ML estimates for real and hypothetical materials:

Br2CsFLi2 [Cmcm] by ML-r2SCAN+rVV10 → heat of formation -2.29 eV atom⁻¹
BaBi2Li6O13V2 [P1] by ML-HSE06 → heat of formation -2.04 eV atom⁻¹
C12H16Cl2S2O [P-1] by ML-r2SCAN+rVV10 → heat of formation -0.14 eV atom⁻¹
Ca5KSb3 [P4/nmm] by ML-r2SCAN+rVV10 → heat of formation -1.02 eV atom⁻¹
IrMnSb6 [P-4] by ML-r2SCAN+rVV10 → heat of formation -0.15 eV atom⁻¹
PtSeY [P4/nmm] by ML-r2SCAN+rVV10 → heat of formation -1.45 eV atom⁻¹
Ga2Rh2Ca3 [C2/m] by ML-r2SCAN → heat of formation -0.63 eV atom⁻¹
Ga2GeRh2S4 [R-3m] by ML-r2SCAN → heat of formation -0.59 eV atom⁻¹
Pd2Si2Tb [I4/mmm] by ML-r2SCAN → heat of formation -0.99 eV atom⁻¹
Ca2O6TiZr [R-3] by ML-r2SCAN → heat of formation -3.49 eV atom⁻¹
MgAgAu2 [I4/mmm] by ML-r2SCAN → heat of formation -0.35 eV atom⁻¹
Au4Pd3 [Immm] by ML-r2SCAN → heat of formation -0.08 eV atom⁻¹